Estimated by a model fitted to DFT

When the Cl interstitial neighboring Ga-site Re in GaN (gallium nitride) is calculated with ML-DFT-HSE06, the binding energy (positive if they attract) (between neutral defects) is 1.31 eV.
We ran estimated DFT-HSE06 on the Be interstitial neighboring O-site P in β-gallium(III) oxide and found that its binding energy (positive if they attract) (P_O(+5) + Be_i(+2) → P_O–Be_i(+7)) is -2.18 eV.
We ran surrogate DFT-HSE06 on Al-site Re neighboring Al-site B in α-aluminum oxide (R-3c) and found that its binding energy (positive if they attract) (B_Al(-2) + Re_Al(-1) → B_Al–Re_Al(-3)) is 1.14 eV.
We ran estimated DFT-HSE06 on Zr-site Cu neighboring Hf-site Cu in HfZrO$_{4}$ (HZO) (Pc) (long-range-ordered alloy) and found that its binding energy (positive if they attract) (Cu_Hf(-3) + Cu_Zr(-2) → Cu_Hf–Cu_Zr(-5)) is -0.27 eV.
When Sc on Mg's site next to interstitial H in MgO (Fm-3m) is calculated with ML-DFT-HSE06, the binding energy (positive if they attract) (between neutral defects) is 3.23 eV.
When F on O's site next to Te on O's site in rutile SnO2 (P42/mnm) is calculated with ML-predicted DFT-HSE06, the binding energy (positive if they attract) (Fermi level at the valence band's top) is -1.19 eV.
When the K interstitial neighboring the Cu interstitial in α-quartz silica is calculated with surrogate DFT-HSE06, the binding energy (positive if they attract) (Cu_i(-1) + K_i(+1) → Cu_i–K_i(0)) is 1.93 eV.
When the H interstitial neighboring O-site P in monoclinic hafnia (P2$_{1}$/c) is calculated with ML-estimated DFT-HSE06, the binding energy (positive if they attract) (P_O(+3) + H_i(+1) → P_O–H_i(+4)) is -0.05 eV.
We ran ML-estimated DFT-HSE06 on In-site Sn neighboring In-site Cd in CuAu-I ordered InGaAs$_{2}$ (P-4m2) (long-range-ordered alloy) and found that its binding energy (positive if they attract) (between neutral defects) is 0.88 eV.
When the Be interstitial neighboring Si-site Al in zircon-type hafnium silicate is calculated with ML-DFT-HSE06, the binding energy (positive if they attract) (between neutral defects) is 4.17 eV.
We ran surrogate DFT-HSE06 on the N interstitial neighboring Si-site Ag in 4H-silicon carbide (P6$_{3}$mc) and found that its binding energy (positive if they attract) (Fermi level at the valence band's top) is 1.09 eV.
When Ga on Si's site next to H on Si's site in diamond cubic Si (Fd-3m) is calculated with estimated DFT-HSE06, the binding energy (positive if they attract) (Ga_Si(-1) + H_Si(-1) → Ga_Si–H_Si(-2)) is 0.19 eV.
When O-site S neighboring O-site S in c-indium(III) oxide is calculated with estimated DFT-HSE06, the binding energy (positive if they attract) (S_O(+2) + S_O(+4) → S_O–S_O(+6)) is -0.95 eV.
When the F interstitial neighboring Be-site Zr in wurtzite beryllium oxide is calculated with surrogate DFT-HSE06, the binding energy (positive if they attract) (Zr_Be(+2) + F_i(0) → Zr_Be–F_i(+2)) is 0.58 eV.
We ran ML-DFT-HSE06 on the Ni interstitial neighboring Al-site Ti in AlN (aluminum nitride) and found that its binding energy (positive if they attract) (Ti_Al(0) + Ni_i(0) → Ti_Al–Ni_i(0)) is 0.56 eV.
When Ga on N's site next to In on B's site in h-BN (P63/mmc) is calculated with ML-estimated DFT-HSE06, the binding energy (positive if they attract) (Ga_N(-2) + In_B(0) → Ga_N–In_B(-2)) is 1.51 eV.